1. AsGaSe(0001) surface [P3m1, trigonal]: ML-r2SCAN valence band maximum below the vacuum level 5.39 eV
2. O6SbSr2Tl(11-1) surface [P21/c, monoclinic]: ML-r2SCAN valence band maximum below the vacuum level 5.27 eV
3. C24H20N2O6(001) surface [P-1, triclinic]: ML-r²SCAN+rVV10 valence band maximum below the vacuum level 5.34 eV
4. At6Mg2Zn(100) surface [P21/c, monoclinic]: ML-r²SCAN+rVV10 valence band maximum below the vacuum level 6.09 eV